{"formula": "BaSn₂S₃ (barium tin sulfide)", "sg": "Pm, #6", "xc": "ML-r2SCAN+rVV10", "remark": "without LO-TO splitting", "maximum zone-center phonon frequency (no LO-TO splitting) [cm⁻¹]": 313}